According to ML-r2SCAN, a (111)-oriented surface of NbGeMoAs2 (P4/mbm) has a vacuum work function of 4.55 eV. At the ML-RPBE level, the (10-12) surface of Zn7Fe3Ni21Pt3 (P-6m2) shows a DFT-RPBE adsorption energy E_ads of S of -1.82 eV. At the ML-r2SCAN+rVV10 level, BH3C9N2Cl4F3 (P1) shows a predicted Eg of 1.24 eV. According to ML-r2SCAN, CoNi4Ir (P-1) has a predicted Eg of 0.00 eV.